Estimates for ideal, clean interfaces

## TiH2(112) (I4/mmm) on an AlSb(110) (F-43m) substrate
ML-r2SCAN+rVV10 results
remark: this method failed a lab check: work of separation
work of separation: 1.27 J/m^2

## BiPO4(0001) (P3_121) on an YPO4(100) (I4_1/amd) substrate
ML-r2SCAN+rVV10 results
work of separation: 0.77 J/m^2

## Ac(100) (Fm-3m) on a V2AlC(0001) (P6_3/mmc) substrate
ML-r2SCAN+rVV10 results
work of separation: 2.56 J/m^2

## Bi(0001) (R-3m) on a Zr5Te4(110) (I4/m) substrate
ML-r2SCAN+rVV10 results
work of separation: 0.52 J/m^2

## Pt2Si3(10-10) (P6_3/mmc) on a Pb2OClF(010) (Cmme) substrate
ML-r2SCAN+rVV10 results
remark: this method failed a lab check: work of separation
work of separation: 0.43 J/m^2

## Co2MnSi(111) (Fm-3m) on a NdMg2(111) (Fd-3m) substrate
ML-r2SCAN+rVV10 results
work of separation: 3.2 J/m^2

## SrCN2(01-12) (R-3m) on a ZnS(110) (F-43m) substrate
ML-r2SCAN+rVV10 results
work of separation: 1.14 J/m^2

## CoSi2(111) (Fm-3m) on a KBr(100) (Fm-3m) substrate
ML-r2SCAN+rVV10 results
remark: this method failed a lab check: work of separation
work of separation: 0.42 J/m^2

## NiMnSb(110) (F-43m) on a LaScO3(100) (Pnma) substrate
ML-r2SCAN+rVV10 results
remark: this method failed a lab check: work of separation
work of separation: 1.91 J/m^2

## InPO4(011) (Cmcm) on a Sr2Sn(100) (Pnma) substrate
ML-r2SCAN+rVV10 results
work of separation: 1.85 J/m^2

## Pm-3m SrMg(100) on I-42m V3S(110)
ML-r2SCAN+rVV10 results
work of separation: 1.91 J/m^2

## Ta2N(11-2-1) (P-31m) on a TaB2(0001) (P6/mmm) substrate
ML-r2SCAN+rVV10 results
work of separation: 5.07 J/m^2

## RuAl(100) (Pm-3m) on a Sc2O2S(0001) (P6_3/mmc) substrate
ML-r2SCAN+rVV10 results
remark: this method failed a lab check: work of separation
work of separation: 2 J/m^2

## Nb3Au(100) (Pm-3n) on a BaI2(100) (Pnma) substrate
ML-r2SCAN+rVV10 results
remark: this method failed a lab check: work of separation
work of separation: 1 J/m^2

## Fm-3m CoSi2(110) on Cmc21 Ge2ON2(100)
ML-r2SCAN+rVV10 results
remark: this method failed a lab check: work of separation
work of separation: 3.01 J/m^2

## Li(110) (Im-3m) on a NiAs(10-11) (P6_3/mmc) substrate
ML-r2SCAN+rVV10 results
work of separation: 2.19 J/m^2

## HfW2(111) (Fd-3m) on a TiRu(100) (Pm-3m) substrate
ML-r2SCAN+rVV10 results
work of separation: 5.32 J/m^2

## CrB4(101) (Pnnm) on a Ti(10-11) (P6_3/mmc) substrate
ML-r2SCAN+rVV10 results
work of separation: 5.26 J/m^2

## Pm-3m Cu3Au(100) on Pm-3m NdZn(100)
ML-r2SCAN+rVV10 results
work of separation: 3.18 J/m^2

## PtGe(001) (Pnma) on an Y4C5(100) (Pbam) substrate
ML-r2SCAN+rVV10 results
work of separation: 2.29 J/m^2

## La(111)/PtSi(111)
ML-r2SCAN+rVV10 results
remark: this method has passed no lab check, and failed one on pairs that react
work of separation: 3.11 J/m^2

## LaNi2(110) (Fd-3m) on a Sr3SiO(100) (Pnma) substrate
ML-r2SCAN+rVV10 results
remark: this method failed a lab check: work of separation
work of separation: 1.55 J/m^2

## Os(0001)/α-cristobalite-structured SiO2(111)
ML-r2SCAN+rVV10 results
remark: this method failed a lab check: a work of adhesion's change between two substrates
work of separation: 0.94 J/m^2

## P4/nmm BaZrN2(001) on F-43m CdSe(110)
ML-r2SCAN+rVV10 results
work of separation: 0.77 J/m^2

## SrZrO3(100) (Pm-3m) on a CrN(100) (Fm-3m) substrate
ML-r2SCAN+rVV10 results
work of separation: 2.53 J/m^2

## Pt2Si3(0001) (P6_3/mmc) on a CuS2(110) (Pa-3) substrate
ML-r2SCAN+rVV10 results
work of separation: 1.39 J/m^2

## Cr(111) (Im-3m) on a HfO2(110) (Pca2_1) substrate
ML-r2SCAN+rVV10 results
remark: this method failed a lab check: work of separation
work of separation: 2.46 J/m^2

## KBr(110) (Fm-3m) on a LaAlO3(10-14) (R-3c) substrate
ML-r2SCAN+rVV10 results
work of separation: 0.44 J/m^2

## TiN(001) on SrO(001) (rock salt structure)
ML-r2SCAN+rVV10 results
remark: this method failed a lab check: a work of adhesion's change between two substrates
work of separation: 0.81 J/m^2

## BN(111)B (F-43m) on a BaAgP(0001) (P6_3/mmc) substrate
ML-r2SCAN+rVV10 results
work of separation: 1.38 J/m^2

## W2C(111) (Pbcn) on a WSi2(001) (I4/mmm) substrate
ML-r2SCAN+rVV10 results
work of separation: 4.36 J/m^2

## Mo(110)/YB2(10−11)
ML-r2SCAN+rVV10 results
remark: this method has passed no lab check, and failed one on pairs that react
work of separation: 3.45 J/m^2